# Estimates from a network trained on simulations

crystal; symmetry; theory; formation energy [eV/atom]
Ag3Mg6CdAl2Te12; I-4; ML-DFT-r2SCAN; -0.68
Cs3Rb(O2)4; I-42m; ML-DFT-r2SCAN; -0.91